Surrogate-model predictions

## hexagonal TaB2 (0001) with a tetragonal YSi2 (103) overlayer
estimated r2SCAN+rVV10 results
work per unit area to separate the interface into two free surfaces: 3.72 J/m²

## cubic PbSe (100) with a hexagonal Ti (0001) overlayer
estimated r2SCAN+rVV10 results
remark: this method failed a lab check: work of separation
work per unit area to separate the interface into two free surfaces: 2.67 J/m²

## hexagonal Ru2B3 (10-10) with a hexagonal Zr (10-11) overlayer
estimated r2SCAN+rVV10 results
work per unit area to separate the interface into two free surfaces: 5.09 J/m²

## tetragonal Ti5Si4 (001) with a tetragonal V5Si3 (100) overlayer
estimated r2SCAN+rVV10 results
work per unit area to separate the interface into two free surfaces: 4.62 J/m²

## cubic NaCl (100) with a tetragonal CuAu (101) overlayer
estimated r2SCAN+rVV10 results
remark: this method failed a lab check: work of separation
work per unit area to separate the interface into two free surfaces: 0.4 J/m²

## P63/mmc NbSe2(0001) on I4/mcm CoSn2(100)
estimated r2SCAN+rVV10 results
work per unit area to separate the interface into two free surfaces: 0.77 J/m²

## Fd-3m Ti2C(111) on P63/mmc Ti2GaC(0001)
estimated r2SCAN+rVV10 results
work per unit area to separate the interface into two free surfaces: 5.34 J/m²

## rhombohedral MoS2 (0001) with a tetragonal CoSn2 (101) overlayer
estimated r2SCAN+rVV10 results
remark: this method failed a lab check: work of separation
work per unit area to separate the interface into two free surfaces: 0.34 J/m²

## cubic ZrRh3 (111) with a hexagonal LaZn5 (11-21) overlayer
estimated r2SCAN+rVV10 results
work per unit area to separate the interface into two free surfaces: 3.52 J/m²

## cubic ScPt3 (100) with a tetragonal MnPt (101) overlayer
estimated r2SCAN+rVV10 results
work per unit area to separate the interface into two free surfaces: 3.9 J/m²

## cubic Nb3Sn (110) with a hexagonal Ti2AlN (0001) overlayer
estimated r2SCAN+rVV10 results
work per unit area to separate the interface into two free surfaces: 4.07 J/m²

## hexagonal Re (10-10) with a monoclinic Pd7Se2 (001) overlayer
estimated r2SCAN+rVV10 results
work per unit area to separate the interface into two free surfaces: 3.55 J/m²

## tetragonal Ba2ZnN2 (001) with a cubic LaPd3 (111) overlayer
estimated r2SCAN+rVV10 results
remark: this method failed a lab check: work of separation
work per unit area to separate the interface into two free surfaces: 1.14 J/m²

## tetragonal NbGa3 (101) with an orthorhombic CrB4 (001) overlayer
estimated r2SCAN+rVV10 results
work per unit area to separate the interface into two free surfaces: 3.68 J/m²

## Sr-terminated SrVO3 (001) (cubic perovskite type)/Nb (110) interface
estimated r2SCAN+rVV10 results
remark: this method has passed no lab check, and failed one on pairs that react
reversible work per unit area to separate the interface into two free surfaces: 1.76 J/m²

## Hf(0001) on YTaO4(−111) (M′-fergusonite structure)
estimated r2SCAN+rVV10 results
remark: this method failed a lab check: a work of adhesion's change between two substrates
reversible work per unit area to separate the interface into two free surfaces: 2.07 J/m²

## cubic ZnS (100) with an orthorhombic Ni3B (011) overlayer
estimated r2SCAN+rVV10 results
remark: this method failed a lab check: work of separation
work per unit area to separate the interface into two free surfaces: 2.19 J/m²

## cubic BP (100) with a hexagonal Be (0001) overlayer
estimated r2SCAN+rVV10 results
remark: this method failed a lab check: work of separation
work per unit area to separate the interface into two free surfaces: 2.82 J/m²

## cubic BaNbO3 (100) with a tetragonal In (101) overlayer
estimated r2SCAN+rVV10 results
work per unit area to separate the interface into two free surfaces: 1.07 J/m²

## tetragonal In (101) with a cubic LaZn (100) overlayer
estimated r2SCAN+rVV10 results
work per unit area to separate the interface into two free surfaces: 2 J/m²

## I41/amd BaCu2O2(112) on Pmc21 AlGaN2(010) [wurtzite (10-10)]
estimated r2SCAN+rVV10 results
work per unit area to separate the interface into two free surfaces: 1.65 J/m²

## tetragonal SrZnF4 (001) with a cubic Cu3TaS4 (100) overlayer
estimated r2SCAN+rVV10 results
work per unit area to separate the interface into two free surfaces: 0.67 J/m²

## P41212 SiO2(001) on Pbam Pb3O4(100)
estimated r2SCAN+rVV10 results
work per unit area to separate the interface into two free surfaces: 1.83 J/m²

## hexagonal BaNiO3 (10-10) with a cubic Pt (100) overlayer
estimated r2SCAN+rVV10 results
remark: this method failed a lab check: work of separation
work per unit area to separate the interface into two free surfaces: 0.66 J/m²